A fitted model's guesses for real and hypothetical materials.

Compound  Method  Remark  Result
crystalline RhTa on amorphous Al2O3  ML-r2SCAN meta-GGA  a learned potential made the glass  ideal work of separation with unrelaxed surfaces 3.06 J/m²
AuIn2(111)/monolayer MoS2 contact  ML-r²SCAN+rVV10  -  work of separation without relaxation 0.47 J/m²